Surrogate-model predictions

compound; symmetry; system; functional; result
bixbyite In2O3; -; Mg–Be complex (MgIn–BeIn); surrogate HSE06 hybrid DFT; complex binding energy (neutral pair from neutral constituents, isolated defects minus complex) 0.93 eV
alpha-Ge; -; C–Sn complex (C_i–Sn_Ge); ML-estimated HSE06 hybrid DFT; complex binding energy ((Sn_Ge–C_i)[-] from Sn_Ge[0] + C_i[-], isolated defects minus complex) 0.16 eV
zircon-type HfSiO4; -; Cu–P complex (Cu_i–P_O); ML-predicted HSE06 hybrid DFT; complex binding energy (Fermi level at the conduction band minimum, isolated defects minus complex) 0.65 eV
hexagonal La2O3; P-3m1, no. 164; Ag interstitial migration, net charge 0; ML-HSE06 hybrid DFT; migration barrier 0.69 eV